# Approximate values from a learned model for possibly hypothetical materials (not calculations)

[ML-DFT-r2SCAN] Mg2NiSi3 [P6/mmm, hexagonal]: elastic constant (C33) = 185 GPa